None of the values below was calculated or measured; each is a machine-learned estimate of what the named method would yield. Some random noise has been added.

We report the ML-estimated HSE06 pair binding energy (neutral charge states, negative if unbound) for substitutional C on the O site in the first coordination shell of Sc at an interstitial site in ZrO2 as 4.7 eV.
System: vanadium at a site normally held by Sc directly beside the Cl-on-O substitution in bixbyite Sc2O3; functional: ML-estimated HSE06; binding energy (energy released when two neutral defects form a neutral pair): about 0.15 eV.
Checked the ML-estimated r2SCAN segregation energy (best interface site versus semiconductor bulk, negative values favour pile-up) for one Au atom in an interstitial position at an interface site in the HfRh/Si(001) stack (remark: an idealized interface) and got -2.8 eV.
ML-estimated HSE06 puts the neutral-pair binding energy for one Co atom in an interstitial position as a nearest neighbour of a single C atom replacing In in zinc-blende InP at 2.2 eV.
The ML-estimated HSE06 value of the neutral-pair binding energy for Pd on the Si sublattice paired with one Ru atom in an interstitial position at nearest-neighbour distance in silicon is 1.88 eV.
This section concerns the Sb2V cluster in germanium with an extra Ti atom between lattice sites attached, whose attachment energy (one extra neutral interstitial joining a neutral cluster, positive if bound) in ML-estimated HSE06 is 2.61 eV.
We report the ML-estimated r2SCAN relaxed adhesion energy (work per area to split the interface, minimized over which surface keeps the impurity) for a layer of Ir(111) on a substrate of Ta2O5(111) (B-type pentoxide structure) with N at 0.12 monolayer coverage sandwiched between them (remark: not checked against measurements) as 0.75 J/m².
